* NbDySi$_2$ (P2$_1$/m, No. 11): ML-DFT-r2SCAN Fermi-level density of states 0.276 per eV per atom
* TiV2Nb5 (I4/mmm): ML-DFT-r2SCAN Fermi-level density of states 1.43 per eV per atom
* NiZrN (Pnma, No. 62): ML-DFT-r2SCAN Fermi-level density of states 0.401 per eV per atom
* Pd$_6$Ni$_4$InHf (P4/nmm, No. 129): ML-DFT-r2SCAN Fermi-level density of states 0.65 per eV per atom
* Bi$_2$BeLa (I4/mmm, No. 139): ML-r2SCAN+rVV10 Fermi-level density of states 0.283 per eV per atom
* Nb6GaSnC6 (R3m): ML-DFT-r2SCAN Fermi-level density of states 0.325 per eV per atom
* Co$_2$Y$_3$S$_7$ (I4/mmm, No. 139): ML-DFT-r2SCAN Fermi-level density of states 0.173 per eV per atom
* Ca3Pd9GeB2 (Fmm2): ML-DFT-r2SCAN Fermi-level density of states 0.300 per eV per atom
* Sn$_3$AlRa$_4$As$_2$N$_3$ (C2/m, No. 12): ML-r2SCAN+rVV10 Fermi-level density of states 0.075 per eV per atom
* Sc$_2$Ti$_2$SrO (P4/mmm, No. 123): ML-DFT-r2SCAN Fermi-level density of states 0.65 per eV per atom
* GaY$_2$B$_2$ (Cmmm, No. 65): ML-DFT-r2SCAN Fermi-level density of states 0.372 per eV per atom
* BaZr6O12 (Cmcm): ML-r2SCAN+rVV10 Fermi-level density of states 0.157 per eV per atom